# Predictions of a model fitted to DFT for possibly hypothetical materials (not first-principles results)

We ran ML-DFT (r2SCAN) on Mg and Sb on each other's sites in MgCoSb [F-43m] (charge: 0) and found that its antisite pair formation energy (nearby sites) is 1.70 eV. When orthorhombic CoAsS (120) grown on tetragonal CuGaS$_2$ (101) is calculated with ML-r2SCAN+rVV10 with HSE06 band edges, the valence-band edge of CoAsS above that of CuGaS$_2$ is -0.15 eV. We ran ML-r2SCAN+rVV10 on Ga(010) on HfO2(100) (polar orthorhombic hafnia structure) (remark: this method failed a lab check) and found that its work of interfacial separation per unit area is 0.88 J/m2. When the (010) surface of Na3Yb3Zn2O7 [Pnnm] is calculated with an ML model of the study of adsorption in HSE06+D4 (starting from r2SCAN+rVV10's structures), the E$_{ads}$ of COOH (HSE06+D4) is -1.50 eV.